melt-quenched amorphous As–Sb–Se–S (11 at.% As, 6 at.% Sb, 50 at.% Se and 33 at.% S) | ML-r²SCAN+D3 (remark: a learned potential made the glass) | formation energy: 0.03 eV per atom